Within ML-DD-r²SCANH with spin-orbit coupling, Hf1 O4 Ti1 [#88] is found to have a predicted band gap of 5.50 eV.
Au1 Li1 Se1 [#59] was studied in ML-hybrid DFT (HSE06), where its predicted band gap equals 1.42 eV.
Within ML-GW (G₀W₀@r²SCAN), Rb2Zr3UO10 [Pmm2] is found to have a predicted band gap of 4.55 eV.
Ge1 O7 Sb4 [#164] was studied in ML-GW (G₀W₀@HSE06), where its predicted band gap equals 3.83 eV.
Within ML-hybrid DFT (HSE06), Ga15RhSe16S8 [P1] is found to have a predicted band gap of 1.92 eV.
NaCr2PW2O13 [P21/c] was studied in ML-hybrid DFT (HSE06), where its predicted band gap equals 2.51 eV.
Be1 Ge1 K2 Te4 [#9] was studied in ML-hybrid DFT (HSE06), where its predicted band gap equals 1.25 eV.
As2 Cs1 Ga1 [#15] was studied in ML-hybrid DFT (HSE06), where its predicted band gap equals 1.54 eV.
Ag3 Ca4 Ir2 Mg1 Zn1 [#166] was studied in ML-hybrid DFT (HSE06), where its predicted band gap equals 0.00 eV.
Within ML-hybrid DFT (HSE06), Tl3SeF7 [Cm] is found to have a predicted band gap of 4.07 eV.
Within ML-hybrid DFT (HSE06), F6 Ga7 H12 N3 P6 [#14] is found to have a predicted band gap of 3.38 eV.
As6 La6 Mg9 Y2 [#160] was studied in ML-hybrid DFT (HSE06), where its predicted band gap equals 0.00 eV.
BaMg2F8 [C2/m] was studied in ML-hybrid DFT (HSE06), where its predicted band gap equals 3.44 eV.
Within ML-hybrid DFT (HSE06), LiBaScTeO6 [R3] is found to have a predicted band gap of 4.86 eV.
Within ML-hybrid DFT (HSE06), Ag10 Ba1 Ca2 Mg3 Zn1 [#187] is found to have a predicted band gap of 0.00 eV.
Ca1 Cr1 Cu1 Te3 [#11] was studied in ML-hybrid DFT (HSE06), where its predicted band gap equals 0.31 eV.
K2 O24 S6 Sb3 Tl1 [#14] was studied in ML-G0W0 with spin-orbit coupling, where its predicted band gap equals 6.94 eV.
Ca1 S16 Zn15 [#26] was studied in ML-hybrid DFT (HSE06), where its predicted band gap equals 3.35 eV.
Within ML-hybrid DFT (HSE06), Pd3S2 [C2/c] is found to have a predicted band gap of 0.00 eV.
Cs4(O2)6V [Im-3] was studied in ML-hybrid DFT (HSE06), where its predicted band gap equals 1.88 eV.
Within ML-hybrid DFT (HSE06), BaAg2BS4 [I-42m] is found to have a predicted band gap of 0.00 eV.
Within ML-hybrid DFT (HSE06), Br4 Cd8 P1 Sb3 [#146] is found to have a predicted band gap of 1.45 eV.
C3 Se1 Y2 [#12] was studied in ML-hybrid DFT (HSE06), where its predicted band gap equals 1.41 eV.
Ga4 Ge4 Hf1 O20 Pb2 [#2] was studied in ML-hybrid DFT (HSE06), where its predicted band gap equals 2.85 eV.
PdHf2S4 [C2/m] was studied in ML-GW (G₀W₀@r²SCAN), where its predicted band gap equals 1.05 eV.
Cu5 F1 Te2 [#120] was studied in ML-GW (G₀W₀@HSE06), where its predicted band gap equals 0.69 eV.
Cr1 Ti3 Zn12 [#123] was studied in ML-hybrid DFT (HSE06), where its predicted band gap equals 0.00 eV.
Within ML-hybrid DFT (HSE06), P4 Se3 Te3 [#26] is found to have a predicted band gap of 0.59 eV.
Within ML-hybrid DFT (HSE06), F15 Fr1 Ga4 Tl2 [#11] is found to have a predicted band gap of 6.08 eV.
As1 Gd1 S2 Sn1 [#63] was studied in ML-hybrid DFT (HSE06), where its predicted band gap equals 0.21 eV.
Cu1 S7 Sm3 Sn1 [#173] was studied in ML-hybrid DFT (HSE06) (remark: 4f levels left out), where its predicted band gap equals 2.64 eV.
C9H10VO9Tb [#2] was studied in ML-hybrid DFT (HSE06) (remark: 4f levels left out), where its predicted band gap equals 3.60 eV.